Surrogate-model predictions

## HfS2(0001) (P-3m1)/ZnS(10-10) (P6_3mc) [4H polytype] interface
estimated r²SCAN+rVV10 results
work of separation per unit area: 0.3 J m-2

## Rh(111) in contact with BaWO4(101) (scheelite structure)
estimated r²SCAN+rVV10 results
remark: this method failed a lab check: a work of adhesion's change between two substrates
interface separation energy: 0.74 J m-2

## P63/mcm Y5Si3(0001) on Im-3m Ta(111)
estimated r²SCAN+rVV10 results
work of separation per unit area: 3.89 J m-2

## FePd(001) (P4/mmm)/TiTc(100) (Pm-3m) interface
estimated r²SCAN+rVV10 results
work of separation per unit area: 5.97 J m-2